Machine-learning estimates for possibly hypothetical materials (not calculations):

- orthorhombic RbRaCrH3N3 (P212121), (120)-oriented surface: ML-r2SCAN+rVV10 ionization potential 2.33 eV
- amorphous (GeO2)0.45(SnO2)0.38(HfO2)0.17: ML-r2SCAN+rVV10 (remark: a learned potential made the glass) tensile modulus 97 GPa